Surrogate-model predictions for known or invented materials (not simulated directly).

Formula, Space group, Functional, Real part of the refractive index at 589 nm with the electric field perpendicular to c
AlHgNp₅PuS₁₃, "P6₃, #173", ML-r2SCAN shifted to the HSE06 gap, 3.09
BaOSrTe, "P4/nmm, #129", ML-r2SCAN+rVV10 shifted to the HSE06 gap, 2.33
MnO₃Pb, "R3̄c, #167", ML-r2SCAN shifted to the HSE06 gap, 3.72
Cu₂P₂Zn, "P3m1, #156", ML-r2SCAN shifted to the HSE06 gap, 3.94